Machine-learning estimates, not calculations

Formula  System  Functional  Remark  Result
monoclinic Ga2O3  interstitial manganese paired with an arsenic atom occupying a gallium lattice site  estimated HSE06  shallow levels aren't counted  (+4/+3) thermodynamic transition level above the valence band edge 1.96 eV
monoclinic HfO2  interstitial lithium paired with a tungsten atom occupying a hafnium lattice site  surrogate HSE06  shallow levels aren't counted  (+1/0) thermodynamic transition level above the valence band edge 4.51 eV